Neural-network predictions.

We ran ML-r²SCAN+rVV10 on amorphous Hf45Nb28Zr27 oxide (remark: a learned potential made the glass) and found that its density is 6.9 g/cm³.